Estimates for ideal, clean interfaces

Dy(0001)/TaTe2(20-1) interface | ML-predicted r²SCAN+rVV10 | separation work 2 J m-2
Tc(0001)/Ca3V2O8(100) interface | ML-predicted r²SCAN+rVV10 (remark: this method failed a lab check: work of separation) | separation work 1.2 J m-2
Au(110)/Y5Si3(0001) interface | ML-predicted r²SCAN+rVV10 | separation work 3.8 J m-2
cubic SrZrO3(110)/ScAlN2(010) [wurtzite (10-10)] interface | ML-predicted r²SCAN+rVV10 | separation work 1.9 J m-2
W-terminated W2B(001) (CuAl2 structure)–TiN(001) interface | ML-predicted r²SCAN+rVV10 (remark: this method has passed no lab check, and failed one on pairs that react) | ideal work of separation (W_sep) 3.2 J m-2
ScRh3(100)/PtSb(10-10) interface | ML-predicted r²SCAN+rVV10 | separation work 2.9 J m-2
TaNi3(100)/Nb3Au(110) interface | ML-predicted r²SCAN+rVV10 | separation work 4.5 J m-2
HoHg(110)/ScPt(111) interface | ML-predicted r²SCAN+rVV10 | separation work 2.7 J m-2
LiPd(10-10)/Ba5Nb4O15(0001) interface | ML-predicted r²SCAN+rVV10 (remark: this method failed a lab check: work of separation) | separation work 1.3 J m-2
Ir(100)/NiS(02-21) interface | ML-predicted r²SCAN+rVV10 | separation work 3.2 J m-2
I4/mcm Co2B(211) on P63/mmc Ti(0001) | ML-predicted r²SCAN+rVV10 | separation work 5.3 J m-2
Cu(110)/NiSb(10-11) interface | ML-predicted r²SCAN+rVV10 | separation work 2.8 J m-2
HoHg(100)/CaTiO3(100) interface | ML-predicted r²SCAN+rVV10 (remark: this method failed a lab check: work of separation) | separation work 2.4 J m-2
P-3m1 Co2AlSi2(11-20) on Fm-3m TbN(100) | ML-predicted r²SCAN+rVV10 (remark: this method failed a lab check: work of separation) | separation work 1.7 J m-2
Im-3m W(110) on P21/c As2Se3(010) | ML-predicted r²SCAN+rVV10 (remark: this method failed a lab check: work of separation) | separation work 2.4 J m-2
P63/mmc Cd(0001) on R-3c Ni3C(10-14) | ML-predicted r²SCAN+rVV10 | separation work 2.9 J m-2
TaRu(101)/BiAlO3(11-20) interface | ML-predicted r²SCAN+rVV10 (remark: this method failed a lab check: work of separation) | separation work 3.7 J m-2
ScNiBi(110)/CaPtO3(110) interface | ML-predicted r²SCAN+rVV10 | separation work 3.8 J m-2
Hf3Si2(110)/TlF(100) interface | ML-predicted r²SCAN+rVV10 (remark: this method failed a lab check: work of separation) | separation work 1.4 J m-2
LaPb3(100)/Ni3S2(10-11) interface | ML-predicted r²SCAN+rVV10 | separation work 1.6 J m-2
LuTaO4(010)/HgF2(111) interface | ML-predicted r²SCAN+rVV10 | separation work 1.4 J m-2
Fd-3m NdMg2(111) on Pnma PtSi(100) | ML-predicted r²SCAN+rVV10 | separation work 3.2 J m-2
PbTi3O7(100)/BaF2(111) interface | ML-predicted r²SCAN+rVV10 | separation work 0.5 J m-2
Fd-3m TiW(100) [bcc (100)] on Fd-3m MgRh2O4(110) | ML-predicted r²SCAN+rVV10 (remark: this method failed a lab check: work of separation) | separation work 5.4 J m-2